Provenance: each value below was estimated by a machine-learned model emulating the named method, and none was calculated or measured. Some random noise has been added.

The short answer is that the surrogate r2SCAN relaxed work of separation (cost per unit area of detaching the film, with the impurity on the more favourable face) for the Bi(0001)/Sc-ended ScB2(0001) (aluminium diboride structure) junction incorporating 3.6 atoms of O per square nanometre (remark: not checked against measurements) is about 0.6 J/m².
Next is CrB-type YSi(111) covered first with 5.3 atoms of B per square nanometre and then with Cr(110) (remark: this method has passed no lab check, and failed one on pairs that react), where surrogate r2SCAN+rVV10 puts the separation energy per unit area (after relaxation, impurity kept on the side that minimizes the energy) at 3.09 J/m².
The table lists the surrogate HSE06 neutral binding energy (referenced to the two isolated neutral defects, positive if pairing is favoured) for Mg at a site normally held by Si and an extra Pt atom between lattice sites side by side in Si (Fd-3m) as 2.93 eV.
Result for ZnO (P63mc) with Ti substituting for Zn sitting right next to one Ge atom in place of a host Zn atom (remark: all defects neutral), surrogate HSE06 level, pair binding energy: 0.1 eV.
With exchange and correlation described by surrogate HSE06, the pairwise binding energy for one Re atom in place of a host Ge atom next to the O-on-Ge substitution in germanium (remark: all defects neutral) is 2.0 eV.
What does surrogate r2SCAN+rVV10 give for the impurity-modified work of separation of the Ti(0001)/Sr-ended orthorhombic perovskite-type SrHfO3(010) interface with 6.5 F atoms per square nanometre (remark: this method failed a lab check: a work of adhesion's change between two substrates)? 1.35 J/m².
With exchange and correlation described by surrogate r2SCAN, the interfacial work of separation (both surfaces relaxed, impurity retained by the one that binds it more strongly) for the CuPd(110)/Mo2N(001) (anti-anatase structure) boundary decorated with a sheet density of 5.5e14 F atoms per cm² (remark: not checked against measurements) is 0.99 J/m2.
In the surrogate HSE06 description of interstitial Al trapped by the vacancy-dopant cluster MgV in germanium (remark: all defects neutral), the stepwise interstitial binding energy is 3.46 eV.
The entry for the first-neighbour pair formed by a single Au atom replacing Si and a single Br atom replacing Si in SiGe records the surrogate HSE06 neutral-pair binding energy as about 1.5 eV.
Evaluating the interfacial work of separation for MoC(10-11) (tungsten carbide structure) covered first with 11.6 atoms of Al per square nanometre and then with K(110) (remark: this method has passed no lab check, and failed one on pairs that react) with surrogate r2SCAN+rVV10 gives 1.1 J/m2.
Evaluating the interfacial segregation energy (energy at the preferred interface site, taking the semiconductor interior as zero) for Ni at an interstitial site at the interface between Ni3Ge (Cu3Au type) and Si(001) (remark: an idealized interface) with surrogate r2SCAN gives about -1.53 eV.
